Estimated by a model fitted to DFT

* 2H-WS2, Hf at a site normally held by W in the first coordination shell of a single H interstitial: estimated HSE06 (remark: shallow levels aren't counted) energy of the 0/-1 transition above the valence band top 0.06 eV
* monoclinic HfO2, N_O-P_O complex: estimated HSE06 (remark: shallow levels aren't counted) transition level above valence band (+6/+4) 1.4 eV
* hexagonal La2O3, Cl_O-Sr_La complex: ML-HSE06 (remark: shallow levels aren't counted) transition level above valence band (0/-1) 5.05 eV
* 4H-SiC [P63mc], Ga at a C site paired with a F_i interstitial: ML-HSE06 (remark: shallow levels aren't counted) -1/-2 level, VBM-referenced 2.01 eV